# Neural-network predictions for real and hypothetical materials

ML-r2SCAN+rVV10 with HSE06 band edges gives LaGa2(0001) on SnSe2(0001) (remark: this method failed a lab check) a Φ_Bn of 0.01 eV.
ML-r2SCAN meta-GGA gives a (100) slab of Ba3Al2As4 (space group Pnna) a γ_surf of 0.51 J m⁻².